# ML estimates

Cu4AlPSn2S8 (space group P-42m), at 300 K by ML-r²SCAN -> κph 4.7 W m⁻¹ K⁻¹